crystal & symmetry & case & method & remark & result \\
\hline
Sc5ZrSn3 & P6_3/mcm, No. 193 & - & ML-r²SCAN & - & energy of formation -0.6 eV per atom \\
CoPt7Zn8 & P-1, No. 2 & (001) face & ML-r²SCAN & - & adsorption energy of H by r2SCAN -0.5 eV \\
Ba2ZrO4(001) (I4/mmm) with a RbF(100) (Fm-3m) overlayer & - & - & ML-r2SCAN+rVV10 with HSE06 band edges & - & valence offset (film less substrate) -3.4 eV \\
amorphous germanium-silicon-tellurium-selenium (50 at.% Ge, 3 at.% Si, 18 at.% Te and 29 at.% Se) & - & - & ML-r2SCAN+rVV10 & a learned potential made the glass & Young's modulus 32 GPa \\
Y2TiPd3Al4 & P-4m2, No. 115 & - & ML-r²SCAN & - & predicted band gap 0.0 eV \\
HeB12 & R-3m, No. 166 & - & ML-HSE06 & - & predicted band gap 1.9 eV \\
Cu(001) on MgF2(110) (rutile structure) & - & - & ML-r2SCAN+rVV10 with HSE06 band edges & - & electron barrier 2.8 eV \\
WSSe monolayer (Se side down)/HfTe2 & - & - & ML-r2SCAN+rVV10 & - & unrelaxed work of separation 0.3 J/m² \\
Hg2P2Se6 & C2/c, No. 15 & (001) face & ML-r2SCAN+rVV10 & - & surface energy 0.2 J/m² \\
C14H14CoCl2N2O & P-1, No. 2 & - & ML-r2SCAN+rVV10 & - & mean electron mass 14 electron masses \\
Rb2Ni2PoO6 & C2/m, No. 12 & - & ML-r2SCAN+U & - & mean electron mass 0.7 electron masses \\
Pb(001)/TeO2(100) interface & - & - & ML-r2SCAN+rVV10 & this method failed a lab check & work of separation 0.3 J/m² \\
Rb2O(111) (Fm-3m) with a CaSe(100) (Fm-3m) overlayer & - & - & ML-r2SCAN+rVV10 with HSE06 band edges & - & valence offset (film less substrate) -1.9 eV \\
orthorhombic Sc2Mo3O12 & - & point defect Ir_i & an ML model of the study of a defect (r2SCAN, against HSE06's band edges) & further charges may be stable & defect's formation energy in mid-gap, under the growth that favours it 2.5 eV \\
NaTaO3/La0.5Bi0.5AlO3 heterojunction, coherently strained to (001)-oriented PrScO3 & - & - & an ML model of a dielectric-dependent hybrid + spin-orbit coupling & this method failed a lab check & electron barrier from the first layer into the second 0.3 eV \\
CoVO4 & C2/c, No. 15 & - & ML-r2SCAN+U & - & energy of formation -1.8 eV per atom \\
NbO(VO4) & P2_12_12_1, No. 19 & point defect W_Nb & ML-HSE06 & further charges may be stable & transition level above valence band (0/-1) 3.5 eV \\
crystalline MoNbN2/amorphous ZrO2, with 2 O/nm² at the interface & - & - & ML-r²SCAN & a learned potential made the glass; this method failed a lab check & effective work function 4.3 eV \\
Ni3P2 & Ibam, No. 72 & - & ML-r²SCAN & - & shear modulus 67 GPa \\
Ti2Ta4W & P-1, No. 2 & - & ML-r²SCAN & - & energy of formation 0.0 eV per atom \\
AsSiTe3 & R-3, No. 148 & point defect V_Te, at the chemical potential limit most favorable to the defect & ML-r2SCAN+rVV10 with HSE06 band edges & further charges may be stable & formation energy with Fermi level in mid gap 1.3 eV \\
Fr3Rb2ReO6 & C2/m, No. 12 & - & ML-r²SCAN & - & hole mass 5 m_e \\
Y4BTe3 & Cmmm & (010) surface & ML-r²SCAN & - & work function 3.3 eV \\
Ba0.5Sr0.5Hf0.5Sn0.5O3/SrZrO3 heterojunction, coherently strained to (001)-oriented KTa0.25Nb0.75O3 & - & - & an ML model of a dielectric-dependent hybrid + spin-orbit coupling & this method failed a lab check & electron barrier from the first layer into the second -0.8 eV \\
Zr2Pd on Si(110), with segregated S & - & - & ML-r2SCAN with HSE06 band edges & this method failed a lab check & electron barrier 0.4 eV \\
Ge(SH)2S & Imm2, No. 44 & (011) face & ML-r2SCAN+rVV10 & - & ionization potential 6.2 eV \\
LiCe2Br16Cl & P1, No. 1 & - & ML-r²SCAN & - & static permittivity 9 \\
amorphous Pb-P-Ba-O (cation ratio Pb:P:Ba = 38:35:27) & - & - & ML-r2SCAN with HSE06's shift & a learned potential made the glass; this method failed a lab check & predicted Tauc gap 3.8 eV \\
LaAuGa3 & Cmcm, No. 63 & (110) face & ML-r²SCAN & - & surface energy 1.0 J/m² \\
K2FeTe2 & Ibam, No. 72 & - & ML-r2SCAN+rVV10 & - & mean electron mass 9 electron masses \\
amorphous Ge40S26Ta34 & - & - & ML-r2SCAN+rVV10 & a learned potential made the glass & Young's modulus 93 GPa \\
Rh host with Pd solute at T = 700 K & - & - & ML-r²SCAN & - & free energy of segregation to grain boundaries -0.2 eV \\